Rough figures, taken from calculations and perturbed at random

4H-SiC, beryllium in place of one silicon atom paired with magnesium at a silicon site by approximate HSE06 -> reaction energy gain for Be_Si(0) + Mg_Si(0) → Be_Si–Mg_Si(0) 0.67 eV
baddeleyite (ZrO2), nearest-neighbor pair of Ge replacing a Zr atom and Al on the Zr site by approximate HSE06 (remark: the host may rearrange around Al_Zr–Ge_Zr(+2); the host may rearrange around Al_Zr(+1)) -> pair binding energy for a Fermi level at the host's own trapped hole's level 0.05 eV
diamond, Mg on C's site next to S on C's site by approximate HSE06 -> pair binding energy at total charge +1 3.8 eV
alpha-Al2O3 (R-3c), nearest-neighbor pair of a vacancy on the oxygen site and germanium in place of one aluminum atom by approximate HSE06 (remark: Ge_Al–v_O can rearrange into a lower defect) -> binding energy (positive if they attract) (Ge_Al(-1) + v_O(0) → Ge_Al–v_O(-1)) 1.52 eV
wurtzite ZnO (P63mc), O monovacancy next to Cl occupying one O site by approximate HSE06 -> binding energy at E_F = mid-gap -0.97 eV
Hf0.5Zr0.5O2 in hafnia's polar orthorhombic form, with Hf and Zr in alternate (001) planes, one Al atom in place of a host Zr atom immediately neighbouring the Sc-on-Hf substitution by approximate HSE06 (remark: the host may rearrange around Al_Zr–Sc_Hf(0); Al_Zr–Sc_Hf can rearrange into a lower defect) -> binding energy for all-neutral constituents 1.39 eV
HfO2 (Pca21), Sr substituting for Hf in the first coordination shell of the Y-on-Hf substitution by approximate HSE06 (remark: the host may rearrange around Sr_Hf–Y_Hf(+2); the host may rearrange around Sr_Hf(+2); the host may rearrange around Y_Hf(+1)) -> binding energy when E_F lies at the host's own trapped hole's level 0.18 eV
diamond cubic Si (Fd-3m), C_Si-P_Si pair by approximate HSE06 -> binding energy (positive if they attract) (Fermi level at the conduction band's bottom) 0.03 eV
zinc-blende GaAs (F-43m), C on the As site next to Te on the As site by approximate HSE06 -> binding energy when E_F lies at the valence band's top 0.04 eV
β-Ga2O3, complex of Be replacing a Ga atom and Ca substituting for Ga by approximate HSE06 -> binding energy of the neutral pair 1.12 eV
quartz (SiO2) (P3221), extra F atom between lattice sites and the H_i defect side by side by approximate HSE06 (remark: F_i(+1) can rearrange into a lower defect; F_i can rearrange into a lower defect) -> binding energy (Fermi level at the valence band's top) -0.67 eV
wurtzite BeO, vacant O site beside an O vacancy by approximate HSE06 -> binding energy of the complex formed via v_O(0) + v_O(+1) → v_O–v_O(+1) -0.17 eV
β-Si3N4, Al_Si-Si_N pair by approximate HSE06 -> pair binding energy at total charge +2 2.78 eV
zinc-blende SiGe, C at a site normally held by Si paired with one H atom in an interstitial position at nearest-neighbour distance, an ordered alloy by approximate HSE06 (remark: C_Si–H_i(+1) can rearrange into a lower defect; C_Si–H_i can rearrange into a lower defect; C_Si(0) can rearrange into a lower defect) -> equilibrium binding energy at the valence band's top 0.82 eV
bixbyite Y2O3, O at an interstitial site immediately neighbouring the F-on-O substitution by approximate HSE06 (remark: the host may rearrange around F_O–O_i(0)) -> binding energy (positive if they attract) (between neutral defects) 2.57 eV
C-type Sc2O3, nearest-neighbor pair of N at an O site and substitutional F on the O sublattice by approximate HSE06 -> pair binding energy at total charge 0 0.04 eV
wurtzite GaN (P63mc), Ge_Ga-N_i complex by approximate HSE06 -> Fermi-level-dependent binding energy at mid-gap 0.16 eV
bulk 2H-MoS2, phosphorus atom occupying a sulfur site next to phosphorus replacing a sulfur atom by approximate HSE06 (remark: P_S–P_S(-2) has its parts in two layers) -> binding energy at E_F = mid-gap -0.4 eV
w-AlN, Hf on Al's site next to a vacancy of Al by approximate HSE06 (remark: v_Al can rearrange into a lower defect) -> charge-neutral pair binding energy 3.96 eV
zinc-blende ZnSe, vacancy on the Se site beside In replacing a Zn atom by approximate HSE06 -> binding energy (positive if they attract) (between neutral defects) 1.22 eV
fluorite CaF2, F_i interstitial beside yttrium at a calcium site by approximate HSE06 (remark: the host may rearrange around Y_Ca–F_i(-2); the host may rearrange around Y_Ca(-1)) -> binding energy for Y_Ca(-1) + F_i(-1) → Y_Ca–F_i(-2) 0.35 eV
cassiterite (SnO2), 1NN complex of the H interstitial with the Ta_Sn substitutional defect by approximate HSE06 -> binding energy for all-neutral constituents -0.73 eV
bixbyite In2O3, Ge on In's site next to Mo on In's site by approximate HSE06 -> complex binding energy for total charge +4 -0.8 eV